Estimated by a model fitted to DFT

We ran ML-r2SCAN+rVV10 on P4/mmm FePt(001) on P-3m1 Zr5Te6(10-11) and found that its work of separation is 2.2 J/m².
We ran ML-r2SCAN+rVV10 on Im-3m Ra(110) on Pnma TiB(001) and found that its work of separation is 1.6 J/m².
When the cubic Ca(111)/tetragonal Gd₂BiO₂(101) interface is calculated with ML-r2SCAN+rVV10, the work of separation is 1.8 J/m².
When the cubic TaC(100)/monoclinic HfZrO₄(001) [ferroelectric hafnia (100)] interface is calculated with ML-r2SCAN+rVV10 (remark: this method failed a lab check: work of separation), the work of separation is 2.1 J/m².
When Imm2 Cu2GeTe3(010) on I-42m Cu2CdSiTe4(110) is calculated with ML-r2SCAN+rVV10 (remark: this method failed a lab check: work of separation), the work of separation is 0.6 J/m².
We ran ML-r2SCAN+rVV10 on P-3m1 Ge2As2Te5(0001) on P-3m1 SrMg2Bi2(0001) and found that its work of separation is 0.5 J/m².
We ran ML-r2SCAN+rVV10 on the cubic ZnAl₂O₄(100)/cubic GaAs(100) interface and found that its work of separation is 2.2 J/m².
We ran ML-r2SCAN+rVV10 on P-6m2 MoC(10-11) on Pnma GeSe(100) (remark: this method failed a lab check: work of separation) and found that its work of separation is 2.2 J/m².
We ran ML-r2SCAN+rVV10 on an Al₃Sc(111)/BeO(10−10) (wurtzite type) stack (remark: this method failed a lab check: a work of adhesion's change between two substrates) and found that its work of separation is 0.6 J/m².
We ran ML-r2SCAN+rVV10 on CoAl(110) on TiAl-ended Ti3AlN(111) (antiperovskite structure) (remark: this method has passed no lab check, and failed one on pairs that react) and found that its work of separation is 4.2 J/m².
We ran ML-r2SCAN+rVV10 on P63/mmc V2AlC(0001) on I-42m Cu2ZnGeS4(110) (remark: this method failed a lab check: work of separation) and found that its work of separation is 2.1 J/m².
When the trigonal AlAsO₄(0001)/cubic Na₂Te(111) interface is calculated with ML-r2SCAN+rVV10, the work of separation is 1.1 J/m².
We ran ML-r2SCAN+rVV10 on an Ir(111)/Al-terminated Ti₂AlC(0001) (211 MAX type) stack (remark: this method has passed no lab check, and failed one on pairs that react) and found that its work of separation is 4.9 J/m².
We ran ML-r2SCAN+rVV10 on the tetragonal Ba₂ZrS₄(001)/tetragonal Sr₄As₂O(001) interface and found that its work of separation is 1.1 J/m².
When P6/mmm LaGa2(10-12) on P63/mmc BN(0001) is calculated with ML-r2SCAN+rVV10 (remark: this method failed a lab check: work of separation), the work of separation is 0.5 J/m².
When the hexagonal AlB₂(0001)/trigonal MgBr₂(0001) interface is calculated with ML-r2SCAN+rVV10 (remark: this method failed a lab check: work of separation), the work of separation is 0.2 J/m².
We ran ML-r2SCAN+rVV10 on P63/mmc Ru(0001) on Fm-3m Ar(100) (remark: this method failed a lab check: work of separation) and found that its work of separation is 0.2 J/m².
We ran ML-r2SCAN+rVV10 on the orthorhombic PtF₄(100)/cubic K₂Te(111) interface and found that its work of separation is 2 J/m².
When the hexagonal Ti(10-10)/cubic ZrIr₃(111) interface is calculated with ML-r2SCAN+rVV10, the work of separation is 5.7 J/m².
When the cubic Au(110)/tetragonal Y₂BiO₂(101) interface is calculated with ML-r2SCAN+rVV10, the work of separation is 1.4 J/m².
We ran ML-r2SCAN+rVV10 on the trigonal TiTe₂(0001)/tetragonal TaO₂(100) interface and found that its work of separation is 0.3 J/m².
When the orthorhombic Pd₃Te₂(010)/cubic ScAs(100) interface is calculated with ML-r2SCAN+rVV10, the work of separation is 1.6 J/m².
When the cubic Rh₂P(100)/cubic YRh₂(111) interface is calculated with ML-r2SCAN+rVV10, the work of separation is 4.2 J/m².
We ran ML-r2SCAN+rVV10 on the tetragonal TiAl(110)/tetragonal Cu₂CdSnS₄(001) interface (remark: this method failed a lab check: work of separation) and found that its work of separation is 2 J/m².